Ni4La2Ge3P [P4mm] / ML-DFT-r2SCAN / predicted E_g: 0.00 eV
amorphous Mg55Zr35Hf10 oxide / ML-DFT-r2SCAN (remark: a learned potential made the glass) / static k value: 17.0
interface of Al0.875Ga0.125P with GaAs0.9375Sb0.0625 (substrate: GaAs(001)) / ML-HSE06 + SOC (remark: this method failed a lab check) / valence band offset ΔE_v (positive if lower in GaAs0.9375Sb0.0625): -0.96 eV
RbCl·H2O [Pnma] / ML-r²SCAN+rVV10 / predicted E_g: 5.65 eV
InNb(PO4)2 [Pmc21] / ML-r²SCAN+U / G-modulus: 25.9 GPa
TeHgSe2 [Pnma] / ML-DFT-HSE06 / electronic dielectric constant: 11.4
InP/GaAs0.5Sb0.5 on GaSb(110) / ML-HSE06 + SOC (remark: this method failed a lab check) / valence band offset ΔE_v (positive if lower in GaAs0.5Sb0.5): -0.70 eV
PdCoO2(01-12) [R-3m] grown on WSe2(0001) [P63/mmc] / ML-r²SCAN+rVV10 (remark: this method failed a lab check) / work of separation per unit area: 0.59 J/m²
Si(111) contacted by NiSb / ML-DFT-r2SCAN / interfacial energy γ: 0.40 J/m²
Sn4Ti6Y [R-3m] / ML-DFT-r2SCAN (remark: without LO-TO splitting) / highest Γ-point phonon frequency: 276 1/cm
discandium trisulfide [P-1], magnesium substituting for scandium (MgSc) / ML-DFT-HSE06 (remark: further charges may be stable) / charge-state transition level (0/-1) referenced to the VBM: 0.04 eV
Hg6Ca9Se10S5 [Pma2] / ML-HSE06 with spin-orbit coupling where it matters, averaged at 300 K, over all directions / average effective mass of holes with the HSE06 hybrid functional: 0.78 m_0
a-Ga0.9Al0.1O1.09N0.27/GaN / ML-r²SCAN with hybrid band edges (remark: a learned potential made the glass; this method failed a lab check) / conduction band offset ΔE_c (positive if lower in GaN): 0.33 eV
BiSeBr [P3m1] / ML-r²SCAN+rVV10 / hole effective mass m_p*: 0.97 m_0
RhLiSi2S6 [C2/c], silicon-on-rhodium antisite defect (SiRh), under the most favorable growth conditions for the defect / ML-r²SCAN with HSE06 band edges (remark: further charges may be stable) / energy of defect formation with the Fermi level at the gap centre: 0.95 eV
Bi2PtPd8 [Immm] / ML-DFT-r2SCAN / E_f: -0.17 eV/atom
AgHfSb2(001) surface [P4/nmm] / ML-DFT-r2SCAN / surface energy per unit area: 0.59 J/m²
β-AlGaO3/β-Al0.5In0.5GaO3 on β-Al0.5In0.25Ga1.25O3(001) / an ML model of a dielectric-dependent hybrid + SOC (remark: this method failed a lab check) / conduction band offset ΔE_c (positive if lower in β-AlGaO3): -0.87 eV
AlN(0001)A [P63mc] deposited on CaSO4(001) [Cmcm] / ML-r²SCAN+rVV10 with HSE06 band edges / valence band offset ΔE_v (positive if lower in CaSO4): 1.72 eV
Mg2La on c-BN(001) / ML-r²SCAN with HSE06 band edges (remark: this method failed a lab check) / n-type barrier height: 3.28 eV
melt-quenched amorphous 58HfO2·30ZrO2·12CaO / ML-r²SCAN+rVV10 (remark: a learned potential made the glass) / formation energy relative to the pure elements: -3.69 eV/atom
ordered HfGa0.5Al0.5 [C2/m] / ML-DFT-r2SCAN / plasma energy: 3.50 eV
AlSc2B6 [P6/mmm], aluminum–scandium anti-site defect pair, charge: 0 / ML-DFT-r2SCAN / swap energy ΔE_swap for two nearby atoms: 2.27 eV
PbTl6I8(111) surface [Fm-3m], from the bulk band edges / ML-r²SCAN+rVV10 / E_vac − E_VBM: 5.61 eV
MgZnO2 [R-3m], Al on Mg's site, in the growth that favours it most / ML-r²SCAN with HSE06 band edges (remark: further charges may be stable) / energy of defect formation with the Fermi level at the gap centre: -0.30 eV
Pt(111) on a ThO2(111) substrate / ML-r²SCAN+rVV10 with HSE06 band edges / n-type barrier height: 3.35 eV
Zn2SiLa3 [Imm2] / ML-DFT-r2SCAN / predicted E_g: 0.00 eV
ZnPtTa [R-3m] / ML-DFT-r2SCAN / predicted E_g: 0.00 eV
Ag5V4Tl5Br12Cl12 [Imm2] / ML-r²SCAN+U (remark: without LO-TO splitting) / highest Γ-point phonon frequency: 355 1/cm
Bi3Sb7Te11S4 [P21] / ML-r²SCAN+rVV10 / hole effective mass m_p*: 0.39 m_0
AuSnS3 [P21], temperature: 300 K / ML-r²SCAN+rVV10 / isotopically pure lattice thermal conductivity: 1.98 W/m-K
ZnGa2O4(100) [Fd-3m] deposited on TiO2(100) [P42/mnm] / ML-r²SCAN+rVV10 with HSE06 band edges / valence band offset ΔE_v (positive if lower in TiO2): -1.00 eV